Within ML-r2SCAN, Ti4C2PSe (P-6m2) is found to have a ħω_p of 3.24 eV.
rhombohedral Na2Nb3SiO9 (No. 160) was studied in ML-r2SCAN, where its ħω_p equals 2.90 eV.
orthorhombic Hf4CuN2 (hafnium copper nitride) (No. 63) was studied in ML-r2SCAN, where its ħω_p equals 3.39 eV.
rhombohedral CsTi4Cr6Ge2Te8 (No. 160) was studied in ML-r²SCAN+rVV10, where its ħω_p equals 1.43 eV.
orthorhombic YZn5Ga6 intermetallic (No. 71) was studied in ML-r2SCAN, where its ħω_p equals 6.29 eV.
tetragonal Y6ScAg2Sn13Pt6 (No. 115) was studied in ML-r2SCAN, where its ħω_p equals 3.72 eV.
Within ML-r²SCAN+rVV10, monoclinic AgSn3Te4 (silver tin telluride) (No. 13) is found to have a ħω_p of 3.26 eV.
Within ML-r2SCAN, orthorhombic Sc3WB7 (scandium tungsten boride) (No. 63) is found to have a ħω_p of 1.85 eV.
tetragonal V2Ir5Pd intermetallic (No. 139) was studied in ML-r2SCAN, where its ħω_p equals 5.02 eV.
tetragonal CaZr3Al2FeCu5 (No. 123) was studied in ML-r2SCAN, where its ħω_p equals 2.99 eV.
Within ML-r2SCAN, orthorhombic ScNiRh2 intermetallic (No. 63) is found to have a ħω_p of 4.22 eV.
TmS3Mg4O12 (Im-3) was studied in ML-r²SCAN+U, where its ħω_p equals 0.91 eV.
Within ML-r2SCAN, cubic Sc12Fe6Ga intermetallic (No. 204) is found to have a ħω_p of 1.73 eV.
tetragonal BaSc3Pt4 intermetallic (No. 139) was studied in ML-r2SCAN, where its ħω_p equals 4.51 eV.
tetragonal Nb3W4Mo intermetallic (No. 123) was studied in ML-r2SCAN, where its ħω_p equals 7.30 eV.
orthorhombic Sc2Ni2Sb3 (scandium nickel antimonide) (No. 63) was studied in ML-r2SCAN, where its ħω_p equals 2.59 eV.